According to ML-r²SCAN+rVV10, P42/nmc ZrO2(001) on I-42m Cu2CdSnTe4(001) (remark: this method failed a lab check) has a work of separation (WoS) of 0.37 J/m². According to ML-r²SCAN+rVV10, P-3m1 Sm2O2S(0001) on F-43m AlP(111)A, fit 2 (remark: this method failed a lab check) has a work of separation (WoS) of 1.87 J/m². According to ML-r²SCAN+rVV10, Fm-3m Ag(110) on Cmc21 Mg2PN3(100) (remark: this method failed a lab check) has a work of separation (WoS) of 1.01 J/m². According to ML-r²SCAN+rVV10, orthorhombic NiGe (011)/α-Ge3N4 (10-10) (remark: this method failed a lab check) has a work of separation (WoS) of 2.27 J/m². At the ML-r²SCAN+rVV10 level, TaN (11-20) [P-6m2]/pyrite-type PtAs2 (110) (remark: this method failed a lab check) shows a work of separation (WoS) of 2.79 J/m². According to ML-r²SCAN+rVV10, cubic ErNiSb (100)/tetragonal AgGaS2 (103) (remark: this method failed a lab check) has a work of separation (WoS) of 1.74 J/m². At the ML-r²SCAN+rVV10 level, orthorhombic SrCaGe (001)/cubic SrF2 (111) (remark: this method failed a lab check) shows a work of separation (WoS) of 0.59 J/m². At the ML-r²SCAN+rVV10 level, cubic CuBr (110)/hexagonal TaB2 (10-12) (remark: this method failed a lab check) shows a work of separation (WoS) of 1.82 J/m².